ML estimates for possibly hypothetical materials (not calculations).

Na2SrCeS4 (P2/m) was studied in ML-r²SCAN and r²SCAN+rVV10, where its static dielectric constant equals 14.
A neutral barium monovacancy (V(Ba)) in In₃Pd₂Ba₂ (C2/m, No. 12) (Ba-rich) was studied in ML-r2SCAN, where its formation energy equals 2.1 eV.